Machine-learning estimates, not calculations

Crystal  Functional  Interface separation energy [J m⁻²]
orthorhombic Y<sub>3</sub>Ge<sub>5</sub> (001) on cubic ScRh<sub>3</sub> (100)  ML-predicted r2SCAN+rVV10  4.9